Estimated by a model fitted to DFT

Crystal  Symmetry  System  Functional  Remark  (+2/+1) level measured from the valence band maximum [eV]
HfO2  Pca21  nearest-neighbor pair of Re substituting for Hf and N replacing an O atom  estimated HSE06  shallow levels aren't counted  2.79